formula  space group  theory  remark  result
intermetallic Sr3IrZn3  Imm2  ML-r2SCAN  -  DFT+SOC formation energy -0.27 eV/atom
iron palladium silicide (Fe2Pd8Si)  P63/mcm  ML-r2SCAN  -  width of the hyperbolic frequency range 0.000 eV
MoNi2Zn  P4/mmm  ML-r2SCAN  probably metallic, and in good metals electrons carry most of the heat  minimum lattice contribution to the thermal conductivity 1.29 W/mK
intermetallic YSc2Pt2Zn3  Amm2  ML-r2SCAN  -  interband imaginary permittivity ε″ at 0.75 eV 61